Estimated by a model fitted to DFT

Calculations on a film of ZnAl2Se4 (001) on Ga2AsP (001) [zincblende (100)] with ML-estimated r2SCAN+rVV10 yield a work of separation of 1.92 J/m². Calculations on P-6m2 NbN(10-11) on P4/mmm CuAu(001) with ML-estimated r2SCAN+rVV10 yield a work of separation of 3.28 J/m². Calculations on a film of Co2Si (100) on Nb2B3 (010) with ML-estimated r2SCAN+rVV10 yield a work of separation of 5.75 J/m². With ML-estimated r2SCAN+rVV10, we obtain for a film of Ta2N (11-2-1) on CaAg (001) a work of separation of 2.15 J/m². With ML-estimated r2SCAN+rVV10, we obtain for a film of Ta4N5 (100) on SrAgP (10-10) (remark: this method failed a lab check: work of separation) a work of separation of 1.05 J/m². Calculations on Fm-3m Al(100) on Pm-3m KMgF3(110) with ML-estimated r2SCAN+rVV10 (remark: this method failed a lab check: work of separation) yield a work of separation of 0.5 J/m². With ML-estimated r2SCAN+rVV10, we obtain for a film of KYS2 (10-14) on AlF3 (10-14) a work of separation of 0.72 J/m². With ML-estimated r2SCAN+rVV10, we obtain for Pnma Sr3SiO(100) on P21/m TiS3(001) a work of separation of 1.37 J/m².